1. LuScAs2O8 (I-4m2): ML-r²SCAN elastic shear modulus 69 GPa
2. Dy3Cu6Sn5 (Immm): ML-r²SCAN elastic shear modulus 53 GPa
3. Sr4SnBi2As (I4/mmm): ML-r2SCAN+rVV10 elastic shear modulus 20.8 GPa
4. CdTiO3 (R-3c): ML-r2SCAN+U elastic shear modulus 97 GPa
5. Sc4Ga2IrMg (Immm): ML-r²SCAN elastic shear modulus 47.1 GPa
6. SiB5CP5 (P3m1): ML-r²SCAN elastic shear modulus 176 GPa
7. Ca2Ba2Sn (C2/c): ML-r²SCAN elastic shear modulus 10.8 GPa
8. Sc5Os2Al4 (Pbam): ML-r2SCAN+rVV10 elastic shear modulus 64 GPa
9. SbSc8Se4 (I4/m): ML-r2SCAN+rVV10 elastic shear modulus 31.0 GPa
10. Ca16Ac4IrPt3 (P63mc): ML-r²SCAN elastic shear modulus 11.8 GPa
11. Mg6ZrAlCrCu10 (F-43m): ML-r²SCAN elastic shear modulus 46.7 GPa
12. Ta3Ga2Sb3P12O48 (C2): ML-r2SCAN+U elastic shear modulus 47.7 GPa
13. Hf4PdZn (Cmmm): ML-r²SCAN elastic shear modulus 57 GPa
14. Sc5Ir4Si10 (P4/mbm): ML-r²SCAN elastic shear modulus 65 GPa
15. Sr2NiAg (R3m): ML-r2SCAN+rVV10 elastic shear modulus 10.8 GPa
16. Co15Fe9O32 (C2/m): ML-r²SCAN elastic shear modulus 77 GPa